Machine-learning estimates, not calculations

Interstitial tellurium (Te(i)) diffusion in HfO2 (hafnium(IV) oxide) [P2_1/c] (monoclinic, q=0) was studied in ML-r2SCAN meta-GGA, where its migration barrier equals 1.91 eV.
Beryllium in an interstitial position neighboring a gallium substitutional on tin (Be(i)–Ga(Sn)) in α-tin(II) oxide was studied in estimated HSE06 hybrid DFT, where its binding energy for neutral pair from neutral constituents (> 0 is attractive) equals 1.3 eV.